Surrogate-model predictions for possibly hypothetical materials (not simulated directly).

| Crystal | Method | Remark | ΔE_form [eV per atom] |
|---|---|---|---|
| Ge₅₀Si₂₉S₂₁ glass | ML-r2SCAN+rVV10 | a learned potential made the glass | -0.01 |